Estimates, from a fitted model

For each compound: ML-estimated atomic volume [Å³/atom]; ML-estimated bulk modulus K [GPa]; ML-estimated thermal conductivity [W/m·K]; ML-estimated linear coefficient of thermal expansion [10⁻⁶/K]
SrHgGeO4 = 14.99 90 1.80 10.8
RbIn3Se2O6F6 (P63mc) = 15.83 34 1.44 21.5
La3Si13Ru4 = 17.04 130 11.3 10.2
HLaO3 (R-3c) = 12.00 80 2.24 16.0
Ce2Ir7B3 = 14.39 230 4.66 7.9
Tb2GaSi2 (terbium gallium silicide) = 20.2 90 16.0 12.1
NaGdPtWO6 = 12.64 140 2.08 10.1
AgH (silver hydride) = 11.25 55 3.47 25.3
Ho9P2ClO18 = 13.55 150 2.03 9.7
MnRh3 = 13.72 210 47.8 10.0
CaCrAs2O7 = 12.80 70 3.22 10.2
Ba2V2Mo2O11 = 14.80 56 2.34 11.0
PrFe0.51AsRu0.49O = 17.43 100 2.83 12.4
C6H5BaBr2S = 15.44 13 1.33 26.6
CoAgC2N2 = 15.32 34 2.70 14.3
Cs2FeP2O7 = 17.01 40 1.71 15.1
TmInO3 (thulium indium oxide) = 13.67 170 9.9 8.0
Na3Zr2P5S18 = 23.6 20 1.20 16.7
RbLa5C2Cl10 = 27.2 37 0.99 18.3
Fe2P3H6C2NS11 = 17.62 20 2.00 17.6
Zr2MnF10 (zirconium manganese fluoride) = 14.45 62 1.74 8.0
SrY2Ta2O9 = 13.25 130 1.37 8.9
NaY3GeSe7 (P63) = 23.7 56 0.88 13.1
SrSbBrO2 = 20.3 44 1.30 18.2